Within ML-r2SCAN, an isolated Ge solute atom in zirconium (Zr) (No. 194) is found to have an E_sol relative to the pure solute element of -1.07 eV.